# ML estimates for real and hypothetical materials

At the ML-r2SCAN, with HSE06's ε∞ level, orthorhombic Li3NiO3 [Pnnm] shows a static dielectric constant κ of 8.8.
At the ML-r2SCAN and r2SCAN+rVV10 level, triclinic SiAs2S5 [P-1] shows a static dielectric constant κ of 7.7.
According to ML-r2SCAN, rhombohedral CsTlMgSnO4 [R3] has a static dielectric constant κ of 10.9.
According to ML-r2SCAN and r2SCAN+rVV10, cubic La3RhTe3 [I4132] has a static dielectric constant κ of 23.3.
According to ML-r2SCAN, monoclinic Ca2(GaO3)Cl [P21/c] has a static dielectric constant κ of 9.7.
At the ML-r2SCANh level, triclinic Sr4Ca2GeS8 [P-1] shows a static dielectric constant κ of 11.5.
According to ML-r2SCAN and r2SCAN+rVV10, rhombohedral SrLaPTe [R3m] has a static dielectric constant κ of 17.7.
According to ML-r2SCAN and r2SCAN+rVV10, ZnGaSe2 [P42/m] has a static dielectric constant κ of 8.0.
At the ML-r2SCAN level, triclinic Ag2CdZn3Ga2O8 [P1] shows a static dielectric constant κ of 10.3.
According to ML-r2SCAN+rVV10 and PBEsol, rhombohedral CdIn2Cl6 [R3] has a static dielectric constant κ of 8.7.
According to ML-HSE06+D3, Sm2TiSe2S3 [P63/mmc] has a static dielectric constant κ of 30.7.
At the ML-r2SCAN and r2SCAN+rVV10 level, KCaBr3 [Pm-3m] shows a static dielectric constant κ of 12.5.